Please note that all values here are machine-learned estimates of the indicated method's results, not actual calculations or measurements. Some random noise has been added.

In the ML-HSE06 description of the nearest-neighbour pair of Mn at a site normally held by W and F on the S sublattice in WS2 monolayer, the complex binding energy (sum of the two neutral formation energies minus that of the neutral pair) is about 2.2 eV.
According to ML-HSE06, the binding energy for neutral pair from neutral constituents (> 0 is attractive) for Mg on Cd's site next to interstitial Mo in zinc-blende CdTe (F-43m) equals about 0.3 eV.
Within the ML-HSE06 approximation, the pair binding energy (energy cost of separating the pair) for neutral defects for a pair made of an Ag-for-Hf substitution and Ti in an interstitial position in hafnium(IV) oxide (Pca21) takes the value 7.5 eV.
For a system consisting of As on O's site next to interstitial Li in theta-Al2O3 (C2/m), the ML-HSE06 binding energy (> 0 is attractive) for neutral pair from neutral constituents is 3.53 eV.
The E_bind (neutral pair from neutral constituents, energy released on pairing) for Cl on O's site next to interstitial B in alpha-quartz GeO2 (P3121), according to ML-HSE06, is 0.5 eV.
Q: What is the ML-HSE06 binding energy E_b for neutral pair from neutral constituents (isolated defects minus complex) for the complex formed by sulfur at an interstitial site and tantalum at an interstitial site in 3C-SiC? A: about 2.6 eV.
The ML-HSE06 result for the binding energy (positive if they attract) (between neutral defects) of the Zn–Y complex (Zn_i–Y_Ce) in ceria (cerium(IV) oxide) (Fm-3m) is 1.53 eV.
This section concerns Cd on La's site next to H on O's site in rhombohedral LaAlO3 (R-3c), whose E_bind (neutral defects, positive = bound) in ML-HSE06 is 1.5 eV.
The ML-HSE06 value of the binding energy (positive if they attract) (between neutral defects) for the (Mn_Hf + V_O) complex in ferroelectric orthorhombic HfO₂ is about 3.8 eV.
If you need the binding energy (positive if they attract) (between neutral defects) for a defect pair of an Ag interstitial and a Mn interstitial (Agᵢ–Mnᵢ) in ordered Hf₀.₅Zr₀.₅O₂ (Pc, ordered alloy phase), ML-HSE06 gives about 0.6 eV.
What does ML-HSE06 give for the binding energy (positive if they attract) (between neutral defects) of the (Cr_i + Pd_Sn) complex in α-SnO? 2.6 eV.
For a system consisting of the Y_{Ti}-Ni_{i} associate in anatase (TiO2), the ML-HSE06 complex binding energy (neutral pair from neutral constituents, positive if bound) is 3.7 eV.
Evaluating the E_bind (neutral defects, energy released on pairing) for the (Br_{O} + La_{In}) complex in IGZO (P2/m, #10, compositionally ordered alloy) with ML-HSE06 gives 0.52 eV.
